Estimates, from a fitted model

The room-temperature ML-estimated elastic constant C12 of TaAsO4 (I41/amd) is 47.6 gigapascals.